Properties predicted by machine learning for real and hypothetical materials:

With ML-HSE06 + SOC, we obtain for the Al₀.₄₃₇₅Ga₀.₅₆₂₅As₀.₃₇₅P₀.₆₂₅/AlSb heterojunction, coherently strained to (001)-oriented In₀.₅₆₂₅Al₀.₄₃₇₅P (remark: this method failed a lab check) a barrier height for electrons going from Al₀.₄₃₇₅Ga₀.₅₆₂₅As₀.₃₇₅P₀.₆₂₅ to AlSb of -0.01 eV.